Machine-learning estimates, not calculations

crystal, functional, remark, result
ZnSiO3(100) [C2/c] covered by BN(0001) [P63/mmc], ML-estimated r²SCAN+rVV10, -, separation work 0.57 J/m²
Li(110) on Re-ended ReB2(0001) (rhenium diboride structure), ML-estimated r²SCAN+rVV10, "this method has passed no lab check, and failed one on pairs that react", ideal work of separation (W_sep) 2.29 J/m²
ZrMo2(100) [Fd-3m] covered by Na(110) [Im-3m], ML-estimated r²SCAN+rVV10, -, separation work 1.35 J/m²
Pb(111) in contact with RhSi(110) (FeSi type), ML-estimated r²SCAN+rVV10, "this method has passed no lab check, and failed one on pairs that react", ideal work of separation (W_sep) 1.34 J/m²
CdS(11-20) [P63mc] covered by LiOH(001) [P4/nmm], ML-estimated r²SCAN+rVV10, -, separation work 0.25 J/m²
Pnma LaAsTe(101) on P42/ncm AuBr(001), ML-estimated r²SCAN+rVV10, -, separation work 0.29 J/m²
BiCuS2(100) [Pnma] covered by CdAs2(100) [I4122], ML-estimated r²SCAN+rVV10, -, separation work 0.64 J/m²
Fm-3m Rh(111) on R-3m BaGeF6(10-10), ML-estimated r²SCAN+rVV10, this method failed a lab check: work of separation, separation work 0.34 J/m²
Fe2O3(10-11) [R-3c] covered by HfH2(112) [I4/mmm], ML-estimated r²SCAN+rVV10, this method failed a lab check: work of separation, separation work 2.76 J/m²
I4/m Ti5Se4(100) on I4/mmm Gd2BiO2(001), ML-estimated r²SCAN+rVV10, -, separation work 1.43 J/m²
Ba2CaWO6(001) [I4/m] covered by V3B4(001) [Immm], ML-estimated r²SCAN+rVV10, this method failed a lab check: work of separation, separation work 3.94 J/m²
BiAlO3(11-20) [R3c] covered by ThO2(110) [Fm-3m], ML-estimated r²SCAN+rVV10, -, separation work 1.58 J/m²
Au(001) on BaWO4(001) (scheelite structure), ML-estimated r²SCAN+rVV10, this method failed a lab check: a work of adhesion's change between two substrates, ideal work of separation (W_sep) 0.54 J/m²
NiAl(110) on Ta2Si(112) (CuAl2 structure), ML-estimated r²SCAN+rVV10, "this method has passed no lab check, and failed one on pairs that react", ideal work of separation (W_sep) 3.28 J/m²
MoTe2(0001) [P63/mmc] covered by Ru7B3(0001) [P63mc], ML-estimated r²SCAN+rVV10, this method failed a lab check: work of separation, separation work 1.74 J/m²
XeF2(101) [I4/mmm] covered by Ni3B(001) [Pnma], ML-estimated r²SCAN+rVV10, this method failed a lab check: work of separation, separation work 1.92 J/m²
Re(0001) in contact with WB(110) (α-MoB type), ML-estimated r²SCAN+rVV10, "this method has passed no lab check, and failed one on pairs that react", ideal work of separation (W_sep) 4.53 J/m²
Cmcm BaPd(010) on I4/mmm WSi2(101), ML-estimated r²SCAN+rVV10, -, separation work 1.68 J/m²
HfO2(100) [P42/nmc] covered by SrSb2O6(10-11) [P-31m], ML-estimated r²SCAN+rVV10, -, separation work 1.88 J/m²
BeSe(111)A [F-43m] covered by Ag2GeS3(100) [Cmc21], ML-estimated r²SCAN+rVV10, -, separation work 0.41 J/m²
Ar(110) [Fm-3m] covered by LuPd(110) [Pm-3m], ML-estimated r²SCAN+rVV10, this method failed a lab check: work of separation, separation work 0.12 J/m²
Cu(100) [Fm-3m] covered by Sc2C(01-11) [P-3m1], ML-estimated r²SCAN+rVV10, -, separation work 2.59 J/m²
C2/m Ti8Se3(001) on F-43m AlAs(110), ML-estimated r²SCAN+rVV10, this method failed a lab check: work of separation, separation work 1.77 J/m²
Sr(001) in contact with Li2SiO3(100) (lithium metasilicate type), ML-estimated r²SCAN+rVV10, this method failed a lab check: a work of adhesion's change between two substrates, ideal work of separation (W_sep) 0.34 J/m²